hexagonal Sc3Ti2Ta2AlSi8C2 (P-6m2, hexagonal) was studied in ML-r2SCAN+rVV10, where its energy of formation equals -0.65 eV per atom.

The (10-3) surface of monoclinic Rb12AlTl2GaSb8 (P2_1, monoclinic) was studied in ML-r2SCAN, where its ionization potential equals 2.53 eV.

Within ML-r2SCAN, a-As31Te38O31 (at.%) (remark: a learned potential made the glass) is found to have a static dielectric constant of 20.6.

Within ML-r2SCAN with HSE06 band edges, a CuSe2 contact on InAlP2(001) (remark: this method failed a lab check) is found to have an electron barrier of 1.25 eV.